Rough figures, taken from calculations and perturbed at random.

Approximate HSE06 + spin-orbit coupling puts the hole barrier from the first layer into the second for the Ga0.4375Al0.5625N/Al0.9375In0.0625N interface grown on AlN(0001) (remark: this method failed a lab check: barrier for holes) at 0.01 eV.
For indium interstitial migration in cubic AlAs (F-43m, zinc-blende, 1+ charge state), the migration barrier (in all three dimensions) at the approximate HSE06 level of theory is about 0.43 eV.
The lowest energy found relative to the nearest pair (charge -3, 3.32 Å apart) obtained with approximate r2SCAN for F on O's site next to a vacancy of Si in ZrSiO4 (I41/amd) (remark: F_O–v_Si can rearrange into a lower defect) is about 2.2 eV.
The short answer is that the approximate HSE06 binding energy (positive if they attract) (Fermi level at mid-gap) for the F_i-Sr_Hf complex in monoclinic HfO2 (P2_1/c) (remark: Sr_Hf–F_i can rearrange into a lower defect; F_i can rearrange into a lower defect) is 0.51 eV.
What does approximate HSE06 give for the transition level above valence band (+1/-1) of Al on Sc's site next to interstitial H in cubic Sc2O3 (Ia-3) (remark: Al_Sc–H_i(-1) is lower with its parts further apart)? 3.4 eV.
For the segregation energy (from the interior of GaAs) of a substitutional Si impurity (Al or Ga site) at the Al0.25Ga0.75As/GaAs(001) interface (at a coverage of 0.78 × 10¹⁴ atoms cm⁻²), approximate r2SCAN yields about 0.10 eV.
Approximate r²SCAN with hybrid band edges predicts the hole barrier for a Ta0.8Y0.2O2.3/WS2 monolayer gate stack (remark: a learned potential made the glass; this method failed its lab check) to be 2.84 eV.
The entry for monolayer PtTeSe stacked on monolayer phosphorene records the approximate r²SCAN+rVV10 with HSE06 band edges electron barrier from the lower sheet into the upper as -0.89 eV.
Based on approximate r2SCAN, the segregation energy (from the interior of GaAs) for C substituting for As at the Al0.25Ga0.75As/GaAs(001) heterointerface (at a coverage of 1.56 × 10¹⁴ atoms cm⁻²) is estimated at about -0.06 eV.
When CaI2 on BiBrTe (remark: this method failed a lab check: barrier for holes) is treated with approximate r²SCAN+rVV10 with HSE06 band edges, the hole barrier from the lower sheet into the upper is 1.1 eV.
